Machine-learning estimates (not calculations):

BiCuPdSe3 in P212121, Sn on Bi's site
functional: ML-r2SCAN with HSE06 band edges
remark: further charges may be stable
acceptor level (-/0) above Ev: 0.06 eV

Mg3In2Se6 in R3, N on Se's site
functional: ML-r2SCAN with HSE06 band edges
remark: further charges may be stable
acceptor level (-/0) above Ev: 0.70 eV